Properties predicted by machine learning for real and hypothetical materials (not simulated directly).

We ran ML-r²SCAN on hexagonal Cu<sub>2</sub>In<sub>3</sub>IrSc<sub>3</sub> [P-62m, hexagonal] and found that its optical reflectivity R at 550 nm is 51.4 %.